Estimates for ideal, clean interfaces

Within ML-predicted r²SCAN+rVV10, face-centered cubic Ni (110) deposited on orthorhombic ScAlO3 (100) (remark: this method failed a lab check: work of separation) is found to have an interfacial work of separation of 2.03 J/m^2.

Pd(001) on N-ended Ta2N(−12−11) (ε-Fe2N structure) was studied in ML-predicted r²SCAN+rVV10 (remark: this method has passed no lab check, and failed one on pairs that react), where its interfacial work of separation equals 3.99 J/m^2.

cubic BeS (110) deposited on cubic InP (110) was studied in ML-predicted r²SCAN+rVV10, where its interfacial work of separation equals 0.28 J/m^2.

Within ML-predicted r²SCAN+rVV10, hexagonal Ti (0001) deposited on rhombohedral MnTiO3 (10-14) (remark: this method failed a lab check: work of separation) is found to have an interfacial work of separation of 3.28 J/m^2.

cubic AuZn (110) deposited on cubic CoSi2 (110) was studied in ML-predicted r²SCAN+rVV10, where its interfacial work of separation equals 2.47 J/m^2.

Within ML-predicted r²SCAN+rVV10, Fd-3m LaPt2(100) on Fm-3m TiC(100) is found to have an interfacial work of separation of 2.29 J/m^2.

hexagonal SrPd5 (11-21) deposited on bcc Mo (110) was studied in ML-predicted r²SCAN+rVV10, where its interfacial work of separation equals 3.91 J/m^2.

tetragonal Co2B (211) deposited on hexagonal CuS (0001) was studied in ML-predicted r²SCAN+rVV10, where its interfacial work of separation equals 2.47 J/m^2.

Within ML-predicted r²SCAN+rVV10, Fm-3m BaF2(111) on Pm-3m RbCaF3(100) is found to have an interfacial work of separation of 0.48 J/m^2.

Within ML-predicted r²SCAN+rVV10, P4/nmm ZrS(001) on R-3m Sb2Te3(0001) (remark: this method failed a lab check: work of separation) is found to have an interfacial work of separation of 0.53 J/m^2.

Within ML-predicted r²SCAN+rVV10, tetragonal PdHg (101) deposited on tetragonal Cr5B3 (112) is found to have an interfacial work of separation of 3.05 J/m^2.

Within ML-predicted r²SCAN+rVV10, Pm-3m ZrRh3(100) on Pnma YScO3(001) (remark: this method failed a lab check: work of separation) is found to have an interfacial work of separation of 1.95 J/m^2.

P6/mmm YSi2(10-11) on Fm-3m Ca(100) was studied in ML-predicted r²SCAN+rVV10, where its interfacial work of separation equals 1.72 J/m^2.

Within ML-predicted r²SCAN+rVV10, cubic ErSb (100) deposited on rutile RuO2 (110) is found to have an interfacial work of separation of 2.49 J/m^2.

P63/mmc Tc(0001) on Pnma Ni2Ge(100) was studied in ML-predicted r²SCAN+rVV10, where its interfacial work of separation equals 3.66 J/m^2.

P213 CoSi(100) on P63/mmc Nd(0001) was studied in ML-predicted r²SCAN+rVV10, where its interfacial work of separation equals 3.35 J/m^2.

Within ML-predicted r²SCAN+rVV10, rock-salt InTe (100) deposited on rock-salt MgO (100) (remark: this method failed a lab check: work of separation) is found to have an interfacial work of separation of 0.42 J/m^2.

Within ML-predicted r²SCAN+rVV10, cubic TiN (100) deposited on PbFCl-type NdOCl (001) (remark: this method failed a lab check: work of separation) is found to have an interfacial work of separation of 0.42 J/m^2.

hexagonal Pm (0001) deposited on hexagonal MoS2 (0001) was studied in ML-predicted r²SCAN+rVV10 (remark: this method failed a lab check: work of separation), where its interfacial work of separation equals 1.66 J/m^2.

Within ML-predicted r²SCAN+rVV10, Chevrel-phase Mo3Te4 (10-11) deposited on monoclinic TaSb2 (20-1) is found to have an interfacial work of separation of 0.72 J/m^2.

fcc Co (111) deposited on hexagonal Sr3GaN3 (0001) was studied in ML-predicted r²SCAN+rVV10 (remark: this method failed a lab check: work of separation), where its interfacial work of separation equals 2.31 J/m^2.

Within ML-predicted r²SCAN+rVV10, Pm-3m AuZn(100) on I4/mcm V5Si3(100) is found to have an interfacial work of separation of 3.6 J/m^2.

marcasite-type CuSe2 (010) deposited on rhombohedral AgScO2 (0001) was studied in ML-predicted r²SCAN+rVV10 (remark: this method failed a lab check: work of separation), where its interfacial work of separation equals 1.03 J/m^2.

P21/c LaTaO4(001) on F-43m GaSb(110) was studied in ML-predicted r²SCAN+rVV10, where its interfacial work of separation equals 0.45 J/m^2.